Learned estimates of DFT results (not simulated directly)

When the erbium monosulfide/aluminum nitride (10-10) metal-semiconductor junction is calculated with ML-r2SCAN with HSE06 band edges (remark: this method failed a lab check; 4f levels left out), the electron barrier is 2.18 eV.
We ran ML-r2SCAN with HSE06 band edges on the MoIr₃/β-Ga₂O₃(001) metal-semiconductor junction (remark: this method failed a lab check) and found that its electron barrier is 0.85 eV.
We ran ML-r2SCAN with HSE06 band edges on Tm on AlN(0001) (remark: this method failed a lab check; 4f levels left out) and found that its electron barrier is 2.19 eV.
When the ZrNi₂Ga/4H-SiC(0001) metal-semiconductor junction is calculated with ML-r2SCAN with HSE06 band edges (remark: this method failed a lab check), the electron barrier is 1.05 eV.
When ZrH on 6H-SiC(0001) is calculated with ML-r2SCAN with HSE06 band edges (remark: this method failed a lab check), the electron barrier is 0.72 eV.
When the titanium monosulfide/silicon(111) metal-semiconductor junction, with segregated Li is calculated with ML-r2SCAN with HSE06 band edges (remark: this method failed a lab check), the electron barrier is 0.31 eV.
When the niobium-tin/silicon(111) metal-semiconductor junction is calculated with ML-r2SCAN with HSE06 band edges (remark: this method failed a lab check), the electron barrier is 0.32 eV.
We ran ML-r2SCAN with HSE06 band edges on the NbRh/zinc telluride (001) metal-semiconductor junction (remark: this method failed a lab check) and found that its electron barrier is 1.36 eV.
When the lanthanum monosulfide/silicon(100) metal-semiconductor junction, with segregated Sn is calculated with ML-r2SCAN with HSE06 band edges (remark: this method failed a lab check), the electron barrier is 0.47 eV.
We ran ML-r2SCAN with HSE06 band edges on the palladium hydride/diamond(111) metal-semiconductor junction (remark: this method failed a lab check) and found that its electron barrier is 4.33 eV.
We ran ML-r2SCAN with HSE06 band edges on the La₂Sn₅/aluminum nitride (000-1) metal-semiconductor junction (remark: this method failed a lab check) and found that its electron barrier is 2.97 eV.
When the yttrium monotelluride/Ga₂AsSb(001) metal-semiconductor junction is calculated with ML-r2SCAN with HSE06 band edges (remark: this method failed a lab check), the electron barrier is 0.03 eV.